These calculated values have been blurred a little, so none is exact.

The bulk-to-interface segregation energy ΔE_seg (InP bulk reference) that approximate r²SCAN assigns to Sb in place of As or P at the interface of In0.5Al0.5As on InP(001) (0.72×10¹⁴ per cm²) is about 0.04 eV.
The table lists the approximate r²SCAN (VASP, relaxed, k points: 4, spin orbit: False) change in electron Schottky barrier height for Sn for Si in plane 3 (site 3, with 4 Si as neighbours) at a contact of amorphous Ni0.50Si0.50 on Si, sample 4 as 0.0 eV.
Note that the approximate r²SCAN with HSE06 band edges E_F − E_v at the interface for largely disordered BeIr on amorphous ZrO2 with 2 O/nm² between them (remark: a learned potential made the glass; doubtful) is 3.15 eV.
The predicted energy change on moving the impurity from the main interface site to a substitutional site in the germanium interior for Sb replacing Ge or Si at the interface between Ge and the Si(111) substrate (1.95×10¹⁴ atoms/cm²), using approximate r²SCAN, is 0.3 eV.
If approximate r²SCAN+rVV10 with HSE06 band edges is used for the copper germanium sulfide (010)/copper(I) chloride (110) interface, the resulting valence band discontinuity ΔE_v (positive if higher in the film) is about 0.05 eV.
In approximate HSE, the binding energy of the complex for neutral defects (positive = bound) associated with a La-for-Hf substitution complexed with interstitial H in tetragonal HfSiO4 (I4_1/amd, #141) is 5.8 eV.
The approximate r²SCAN (Ansatz, on a learned potential's structure, mesh ang: 48) GB segregation energy E_seg per defect for a Σ11(113) grain boundary in Rh with N in hole 1, in a 2-fold cell is -0.32 eV.
Q: What is the approximate r²SCAN+rVV10 with HSE06 band edges valence band discontinuity ΔE_v (positive if higher in the film) for the cesium hexachloroplumbate(IV) (100)/holmium nitride (100) interface (remark: 4f levels left out)? A: -2.21 eV.
Approximate r²SCAN+rVV10 with HSE06 band edges predicts the valence band discontinuity ΔE_v (positive if higher in the bottom layer) for the In2Se3-tet/PbBi2Te4 vdW heterojunction (remark: this method failed a lab check: barrier for holes) to be about -0.02 eV.
The conduction band discontinuity ΔE_c (positive if higher in the film) that approximate r²SCAN+rVV10 with HSE06 band edges assigns to the rubidium auride (110)/lanthanum scandate (100) interface is about -2.83 eV.
For the trap level E_t − E_v (−3/−1) of C on O's site next to interstitial F in alpha-quartz SiO2 (P3221) (remark: C_O–F_i(-3) can rearrange into a lower defect; C_O–F_i(-3) may not be converged; C_O–F_i can rearrange into a lower defect), approximate PBE0 yields 6.70 eV.
With exchange and correlation described by approximate r²SCAN+rVV10, the work of separation for a film of Cs2PtC2(10-10) on strontium carbonate (100) is about 0.16 J m⁻².
Approximate HSE06+SOC segregation energy with respect to a bulk site for the P_Si point defect with 4 Ti, 1 Ge and 1 Si neighbours in amorphous Ti0.50(Si,Ge)0.50 at its contact with the Si0.5Ge0.5 substrate (site 9 of sample 6): about -1.60 eV.
The energy for P-site substitution in the second In0.5Al0.5P atomic layer with respect to the main interfacial site for antimony substituted for phosphorus at the interface of In0.5Al0.5P grown on In0.5Ga0.5P(001) (1.55×10¹⁴ atoms/cm²), according to approximate r²SCAN, is about 0.22 eV.
When the magnesium oxide (100)/copper gallium oxide (01-12) interface is treated with approximate r²SCAN+rVV10 with HSE06 band edges, the conduction band discontinuity ΔE_c (positive if higher in the film) is about 2.03 eV.
The approximate r²SCAN value of the monovacancy formation energy for Ti-vacancy-assisted migration of Ti-site In in hexagonal Ti (P6_3/mmc, #194, hcp) is 2.55 eV.
